Estimated by a model fitted to DFT

formula, space group, system, functional, result
rhombohedral LaAlO3, -, Cl at an interstitial site and Na on the La sublattice on neighbouring sites, ML-estimated HSE06, binding energy evaluated at the valence band's top 1.43 eV
2H-WS2, P63/mmc, F at an interstitial site in the first coordination shell of the C interstitial, ML-estimated HSE06, E_B (neutral) 1.94 eV
θ-Al2O3, C2/m, nearest-neighbour pair of one Te atom in place of a host O atom and Si occupying one Al site, ML-predicted HSE06, binding energy of the pair in charge state +2 -0.32 eV
3C-SiC, F-43m, Al on the Si sublattice paired with Al substituting for Si at nearest-neighbour distance, ML-predicted HSE06, binding energy (positive if they attract) (Al_Si(-1) + Al_Si(0) → Al_Si–Al_Si(-1)) 0.12 eV